Compound & Space group & Case & Functional & Defect formation energy [eV] \\
\hline
CaCoP$_{2}$O$_{7}$ & Pm & neutral missing cobalt atom, under cobalt-rich conditions & ML-r2SCAN+U & 5.13 \\
MgIn$_{3}$Te$_{4}$ & Pm-3m & neutral missing indium atom, under indium-rich conditions & ML-r2SCAN+rVV10 & 0.05 \\